- TiRu on top of CdS(000-1): ML-r2SCAN energy per unit interface area 0.41 J/m2